# Estimates from a network trained on simulations for materials that may not exist (not calculations)

1. melt-quenched amorphous Se-Sb-Ge (31 at.% Sb and 24 at.% Ge, balance Se): ML-DFT (r2SCAN) (remark: a learned potential made the glass) static dielectric constant 24.6
2. cesium barium zirconium nitride (CsBa5Zr4N7) [Pmmn]: ML-DFT (r2SCAN) estimated band gap 0.00 eV
3. rubidium cobalt sulfide (Rb2CoS2) [Ibam]: ML-r2SCAN+rVV10 shear modulus 11.2 GPa
4. CuScO2 [R-3m], interstitial O: ML-hybrid DFT (HSE06) (remark: further charges may be stable) transition level above valence band (0/-1) 1.65 eV